Neural-network predictions for real and hypothetical materials (not calculations).

We ran ML-RPBE on the (112) surface of BaSn2As2 in P42mc and found that its adsorption energy of CO calculated with the RPBE functional is -0.26 eV.
When a (0001)-oriented surface of Li₃Ir₂In₃ in R3m is calculated with an ML model of the study of adsorption in HSE06 (starting from r²SCAN+rVV10's structures), the HSE06 ΔE_ads(O) is -0.22 eV.
We ran an ML model of the study of adsorption in HSE06 (starting from r²SCAN's structures) on a (001)-oriented surface of Sr₂AgPt in Amm2 and found that its HSE06 ΔE_ads(H) is -0.47 eV.
We ran an ML model of the study of adsorption in HSE06 (starting from r²SCAN's structures) on the (131) surface of Sc6N5 in C2/m and found that its HSE06 ΔE_ads(O) is -3.04 eV.